Surrogate-model predictions

formula; functional; remark; work of separation [J/m²]
MnP-type PtSi(011) covered by Au(001); surrogate r2SCAN+rVV10; this method has passed no lab check, and failed one on pairs that react; 2.45
WC-terminated ζ-Fe2N-type W2C(110) covered by Li(110); surrogate r2SCAN+rVV10; this method has passed no lab check, and failed one on pairs that react; 2.72
orthorhombic K2Se3(110) with a hexagonal Zr(10-10) overlayer; surrogate r2SCAN+rVV10; this method failed a lab check: work of separation; 2.72
cubic ScPdSb(100) with an AuCu3-type TmIn3(100) overlayer; surrogate r2SCAN+rVV10; this method failed a lab check: work of separation; 2.12
Im-3m Na(110) on Pm-3m RuAl(110); surrogate r2SCAN+rVV10; -; 1.45
hexagonal Ru(0001) with an orthorhombic Zr2Se(010) overlayer; surrogate r2SCAN+rVV10; -; 3.83
R-3m LiPb(10-11) on Fd-3m TiW(100) [bcc (100)]; surrogate r2SCAN+rVV10; -; 2.37
Im-3m Ra(110) on I4/mcm Nb5Ge3(110); surrogate r2SCAN+rVV10; -; 1.8
Cmcm ZrSi(010) on P-4m2 Si3Ge(110) [diamond structure (100)]; surrogate r2SCAN+rVV10; this method failed a lab check: work of separation; 2.56
antifluorite Na2Te(111) with a cubic LuS(100) overlayer; surrogate r2SCAN+rVV10; this method failed a lab check: work of separation; 0.28
tetragonal HgCdTe2(001) [zincblende (100)] with a rock-salt TbAs(100) overlayer; surrogate r2SCAN+rVV10; this method failed a lab check: work of separation; 0.54
trigonal PtSe2(0001) with a cubic YPt3(111) overlayer; surrogate r2SCAN+rVV10; -; 1.43
tetragonal ScVO4(110) with an orthorhombic CaSO4(010) overlayer; surrogate r2SCAN+rVV10; -; 0.44
P63/mmc Pt2B(0001) on P6/mmm VB2(10-11); surrogate r2SCAN+rVV10; -; 3.61
I4/mmm WSi2(001) on Im-3m Na(111); surrogate r2SCAN+rVV10; -; 1.6
rhombohedral LaAlO3(01-12) with a tetragonal CaO2(001) overlayer; surrogate r2SCAN+rVV10; -; 0.94
Pm-3m NiAl(110) on Cmcm InI(001); surrogate r2SCAN+rVV10; this method failed a lab check: work of separation; 0.68
Be(0001) on NbB(010) (CrB structure); surrogate r2SCAN+rVV10; this method has passed no lab check, and failed one on pairs that react; 4
I41/amd LuVO4(100) on P43212 Y2Ge2O7(100); surrogate r2SCAN+rVV10; -; 1.23
I41md NbAs(101) on F-43m LiAlGe(110); surrogate r2SCAN+rVV10; this method failed a lab check: work of separation; 1.87
anti-ThCr2Si2-type La2BiO2(101) with a fcc Ag(110) overlayer; surrogate r2SCAN+rVV10; -; 1.22
Fd-3m PrMg2(100) on Fm-3m Cs2GeF6(110); surrogate r2SCAN+rVV10; this method failed a lab check: work of separation; 1.05
rutile IrO2(100) with a hexagonal LaZn5(11-21) overlayer; surrogate r2SCAN+rVV10; -; 3.62
tetragonal ZnSiAs2(110) with a L21 Co2FeAl(110) overlayer; surrogate r2SCAN+rVV10; this method failed a lab check: work of separation; 2.38